Estimated by a model fitted to DFT

Task: estimate the ML-predicted r2SCAN+rVV10 result for cubic GaSb (100) with a cubic LaSe (100) overlayer (remark: this method failed a lab check: work of separation).
Answer: ideal work of separation (W_sep) 1.46 J m-2

Q: What does ML-predicted r2SCAN+rVV10 give for Ru (0001) bonded to Sc-terminated aluminium diboride-type ScB2 (11−21) (remark: this method has passed no lab check, and failed one on pairs that react)?
A: The separation work is 3.22 J m-2.

Task: estimate the ML-predicted r2SCAN+rVV10 result for P-6m2 TaN(10-10) on I-42d CuGaTe2(110) (remark: this method failed a lab check: work of separation).
Answer: ideal work of separation (W_sep) 0.48 J m-2

Task: estimate the ML-predicted r2SCAN+rVV10 result for cubic GaP (111)B with a hexagonal TlInS2 (0001) overlayer.
Answer: ideal work of separation (W_sep) 0.45 J m-2

Task: estimate the ML-predicted r2SCAN+rVV10 result for Pt3Sn (111) bonded to caesium chloride-type RuSi (110) (remark: this method has passed no lab check, and failed one on pairs that react).
Answer: separation work 3.17 J m-2

Q: What does ML-predicted r2SCAN+rVV10 give for rhombohedral TlBiS2 (10-14) with a cubic PbS (100) overlayer?
A: The ideal work of separation (W_sep) is 0.86 J m-2.

Task: estimate the ML-predicted r2SCAN+rVV10 result for rhombohedral CaPdF6 (11-20) with a cubic LaB6 (111) overlayer (remark: this method failed a lab check: work of separation).
Answer: ideal work of separation (W_sep) 2.43 J m-2

Q: What does ML-predicted r2SCAN+rVV10 give for cubic RbF (100) with a cubic ScSe (100) overlayer (remark: this method failed a lab check: work of separation)?
A: The ideal work of separation (W_sep) is 0.53 J m-2.